Neural-network predictions

Task: estimate the ML-r²SCAN result for Sr9Cu2Zn4O14 (C2/m).
Answer: Fröhlich coupling constant α for electrons 2.20

Q: What does ML-r2SCAN+rVV10 and r2SCAN give for monoclinic ordered Ga7BTe10.5S1.5 (P2_1, no. 4)?
A: The Fröhlich coupling constant α for electrons is 0.51.

Q: What does ML-r²SCAN give for orthorhombic La2SnO2S3 (Pnma, no. 62)?
A: The Fröhlich coupling constant α for electrons is 1.88.

Q: What does ML-r²SCAN give for Lu3BiS6 (Cmc21)?
A: The Fröhlich coupling constant α for electrons is 1.97.

Q: What does ML-r²SCAN give for Ca2Pd3O8 (R-3m)?
A: The Fröhlich coupling constant α for electrons is 1.32.

Q: What does ML-r²SCAN give for monoclinic CsCaBe2(BO3)2F (Cc, no. 9)?
A: The Fröhlich coupling constant α for electrons is 3.14.

Q: What does ML-r²SCAN give for orthorhombic Ca2Y(CO3)2F3 (Pbcn, no. 60)?
A: The Fröhlich coupling constant α for electrons is 8.7.

Q: What does ML-r²SCAN give for orthorhombic BaNa2Se2 (Pnma, no. 62)?
A: The Fröhlich coupling constant α for electrons is 2.23.

Q: What does ML-r²SCAN give for rhombohedral SrZnO2 (strontium zinc oxide) (R-3c, no. 167)?
A: The Fröhlich coupling constant α for electrons is 2.07.

Q: What does ML-r²SCAN give for AgSbF4 (P1)?
A: The Fröhlich coupling constant α for electrons is 6.1.

Q: What does ML-r²SCAN give for orthorhombic BaLa2In2Te7 (Pbam, no. 55)?
A: The Fröhlich coupling constant α for electrons is 0.92.

Task: estimate the ML-r²SCAN result for Ba5Os2O9 (P321).
Answer: Fröhlich coupling constant α for electrons 6.1

Q: What does ML-r2SCAN+rVV10 and r2SCAN give for orthorhombic Sr2ZnSbP (Cmc2_1, no. 36)?
A: The Fröhlich coupling constant α for electrons is 1.03.

Task: estimate the ML-r²SCAN result for orthorhombic Rb2Co3Te4 (Ibam, no. 72).
Answer: Fröhlich coupling constant α for electrons 2.23

Task: estimate the ML-r2SCAN+rVV10 and r2SCAN result for triclinic K2In2Pt3Se4S3 (P-1, no. 2).
Answer: Fröhlich coupling constant α for electrons 1.29

Task: estimate the ML-r²SCAN result for monoclinic Ca2Mg2SeSO10 (Cm, no. 8).
Answer: Fröhlich coupling constant α for electrons 3.35

Q: What does ML-r²SCAN give for monoclinic Ca3P3N7 (P2/c, no. 13)?
A: The Fröhlich coupling constant α for electrons is 3.8.

Task: estimate the ML-r2SCAN+rVV10 and r2SCAN result for triclinic ordered SrIn0.5Ga2.5AgTeS5 (P-1, no. 2).
Answer: Fröhlich coupling constant α for electrons 1.14

Q: What does ML-r2SCAN+rVV10 and r2SCAN give for tetragonal BaLa2O4 (I-42d, no. 122)?
A: The Fröhlich coupling constant α for electrons is 2.95.

Task: estimate the ML-r²SCAN result for monoclinic K2CdP2O7 (C2/c, no. 15).
Answer: Fröhlich coupling constant α for electrons 3.38

Task: estimate the ML-r2SCAN+rVV10 and r2SCAN result for orthorhombic BaSrMnSbP (Cmc2_1, no. 36).
Answer: Fröhlich coupling constant α for electrons 1.00

Task: estimate the ML-r2SCAN+rVV10 and r2SCAN result for CsK2RbHg2Br8 (I4/mcm).
Answer: Fröhlich coupling constant α for electrons 4.3

Q: What does ML-r²SCAN give for monoclinic CaGaSiO4F (C2/c, no. 15)?
A: The Fröhlich coupling constant α for electrons is 2.44.

Q: What does ML-r²SCAN give for hexagonal CsLaO2 (P6_3/mmc, no. 194)?
A: The Fröhlich coupling constant α for electrons is 2.70.

Q: What does ML-r²SCAN give for rhombohedral Al9Bi2Sb9 (R3m, no. 160)?
A: The Fröhlich coupling constant α for electrons is 0.094.

Task: estimate the ML-r²SCAN result for tetragonal K2Gd3Dy3I6N2O4 (I-4, no. 82).
Answer: Fröhlich coupling constant α for electrons 6.2

Q: What does ML-r²SCAN give for monoclinic CaMoO4 (calcium molybdate) (P2_1/c, no. 14)?
A: The Fröhlich coupling constant α for electrons is 7.6.

Q: What does ML-r²SCAN give for rhombohedral CsClO3 (cesium chlorate) (R3m, no. 160)?
A: The Fröhlich coupling constant α for electrons is 6.3.

Q: What does ML-r²SCAN give for scheelite-type SrZnF4?
A: The Fröhlich coupling constant α for electrons is 5.5.

Task: estimate the ML-r²SCAN result for tetragonal BeAlCrO4 (P4_122, no. 91).
Answer: Fröhlich coupling constant α for electrons 3.35

Task: estimate the ML-r²SCAN result for monoclinic ordered Cs0.75K0.25ClO3 (Cc, no. 9).
Answer: Fröhlich coupling constant α for electrons 12.5

Task: estimate the ML-r2SCAN+rVV10 and r2SCAN result for triclinic CdInAlTeSe3 (P1, no. 1).
Answer: Fröhlich coupling constant α for electrons 0.49